A fitted model's guesses for possibly hypothetical materials

[ML-r²SCAN] AlCo2La2(110) slab in C2/c, no. 15: mean tensile surface stress (τ_11 + τ_22)/2 = 1.19 N/m
[ML-r2SCAN + SOC] AgRb2As in Cmcm, no. 63: valence-band spin-splitting strength α_v = 0.0000 eV Å
[ML-r²SCAN] NaZnGeO4H in C2/c, no. 15: Fröhlich coupling constant α for holes = 6.3
[ML-r²SCAN] W2In3Se7 in P-6, no. 174: widest phononic band gap = 13 1/cm
[ML-r²SCAN] Cs3KZn2Sn2 in Pm: formation energy per atom including spin-orbit coupling = -0.27 eV/atom
[ML-HSE06] SrZnPF in P4/nmm, O on F's site (remark: further charges may be stable): acceptor level (0/-) below E_c = 1.70 eV
[ML-r2SCAN+rVV10] body-centered cubic Mo(100) on top of t-ZrO2(001): smallest cross-interface atomic separation = 2.05 angstrom
[ML-r²SCAN] InCo2 in C2/m, no. 12: CIELAB lightness L* = 79.5